Machine-learning estimates, not calculations

Compound; Method; Remark; Result
Pm-3m VTc(110) on Fm-3m Ag(110); surrogate r2SCAN+rVV10; -; interface separation energy 3 J/m2
Ag2BaSnSe4(010) on a BaBr2(001) substrate; surrogate r2SCAN+rVV10; -; interface separation energy 0.4 J/m2
R-3c NaNO3(0001) on Fd-3m C(111); surrogate r2SCAN+rVV10; -; interface separation energy 2 J/m2
Fm-3m Al(100) on R-3 Pd20Te7(01-12); surrogate r2SCAN+rVV10; -; interface separation energy 3 J/m2
Ce(001) on C-ended Ti3AlC(111) (antiperovskite structure); surrogate r2SCAN+rVV10; this method has passed no lab check, and failed one on pairs that react; work of interfacial separation per unit area 3.4 J/m2
P42/mnm MgF2(100) on P4/nmm PrOCl(001); surrogate r2SCAN+rVV10; -; interface separation energy 0.3 J/m2
Fd-3m YPt2(100) on I41/amd YSi2(001); surrogate r2SCAN+rVV10; -; interface separation energy 3.5 J/m2
Cr3C2(001) on a V(110) substrate; surrogate r2SCAN+rVV10; -; interface separation energy 6 J/m2
P21/c MoO2(100) on P-3m1 Ti2O(0001); surrogate r2SCAN+rVV10; -; interface separation energy 4.8 J/m2
PtSi(100) on a PaAs(100) substrate; surrogate r2SCAN+rVV10; -; interface separation energy 2.3 J/m2
Pbcn W2C(010) on P42/mnm RuO2(110); surrogate r2SCAN+rVV10; -; interface separation energy 3.8 J/m2
Pd7Se4(110) on a ZnGeP2(101) substrate; surrogate r2SCAN+rVV10; this method failed a lab check: work of separation; interface separation energy 1.8 J/m2